ML estimates for real and hypothetical materials.

* amorphous Ge27P15Se44Ti14: ML-r²SCAN+rVV10 (remark: a learned potential made the glass) formation energy -0.4 eV/atom
* amorphous Cu54N46: ML-r²SCAN (remark: a learned potential made the glass) formation energy 0.5 eV/atom